These calculated values have been blurred a little, so none is exact

approximate r2SCAN predicts that interstitial vanadium diffusion in La₂O₃ [P3̄m1] (hexagonal, +5 charge state) (remark: The lowest form's or the saddle's largest moves, in the smaller cell and then in HSE06, add up to over 0.8 Å, so HSE06's value is less sure) has a migration barrier (within the (0 0 1) plane) of 1.14 eV.

approximate r2SCAN gives Cl migration by the interstitial mechanism in ZrO2 [P42/nmc] (tetragonal, charge -1) (remark: The r2SCAN search in the smaller supercell gave a path whose top lies 0.7 eV above this path's highest saddle in that same cell; With this defect the whole of the smaller supercell can distort from the tetragonal structure, and fall in r2SCAN by 1.8 eV; The lowest form's or the saddle's largest moves, in the smaller cell and then in HSE06, add up to over 0.8 Å, so HSE06's value is less sure) a migration barrier (within the (0 0 1) plane) of 1.37 eV.

approximate HSE06 gives Ru migration by the interstitial mechanism in TiO2 [P42/mnm] (rutile, charge +2) (remark: The test that the top is a first-order saddle didn't settle) a migration barrier (along [0 0 1]) of 3.05 eV.

approximate HSE06 gives Snᵢ migration in LaAlO₃ [R3̄c] (rhombohedral, neutral) (remark: r2SCAN's barrier changed by -0.60 eV from the smaller supercell to the larger, so it may not be converged in the cell's size) a migration barrier (in all three dimensions) of 1.85 eV.